Surrogate-model predictions

surrogate HSE06 predicts that a defect pair of an interstitial Cu atom and O-site P in sapphire (Al₂O₃) has a pairing energy for P(O)⁵⁺ + Cuᵢ²⁺ -> (P(O)–Cuᵢ)⁷⁺ (energy cost of separating the pair) of -2.7 eV.

estimated HSE06 gives a defect pair of Ga-site Mn and O-site C in beta-Ga₂O₃ a pairing energy for C(O)⁴⁺ + Mn(Ga)²⁺ -> (C(O)–Mn(Ga))⁶⁺ (energy cost of separating the pair) of -0.71 eV.

ML-predicted HSE06 predicts that a defect pair of O-site N and O-site I in α-quartz SiO₂ has a pairing energy for Fermi level in the middle of the gap (energy cost of separating the pair) of 1.58 eV.

estimated HSE06 gives a defect pair of O-site P and In-site Ba in cubic In₂O₃ a pairing energy for Ba(In)⁻ + P(O)⁺ -> (Ba(In)–P(O))⁰ (energy cost of separating the pair) of 0.79 eV.

ML-estimated HSE06 predicts that a defect pair of an interstitial H atom and a substitutional O impurity in c-Si has a pairing energy for O(Si)⁰ + Hᵢ⁺ -> (O(Si)–Hᵢ)⁺ (energy cost of separating the pair) of 2.12 eV.

surrogate HSE06 gives a defect pair of Zr-site Ti and Hf-site Sb in ordered Hf₀.₅Zr₀.₅O₂ [Pc, No. 7] (alloy in an ordered configuration) a pairing energy for Fermi level at the conduction band minimum (energy cost of separating the pair) of -0.04 eV.

ML-estimated HSE06 predicts that a defect pair of Si-site vanadium and Si-site P in beta-SiC has a pairing energy for P(Si)⁺ + vanadium(Si)⁰ -> (P(Si)–vanadium(Si))⁺ (energy cost of separating the pair) of 0.09 eV.

surrogate HSE06 predicts that a defect pair of Zr-site Ta and Zr-site Sn in monoclinic ZrO₂ has a pairing energy for Sn(Zr)²⁻ + Ta(Zr)⁰ -> (Sn(Zr)–Ta(Zr))²⁻ (energy cost of separating the pair) of 0.12 eV.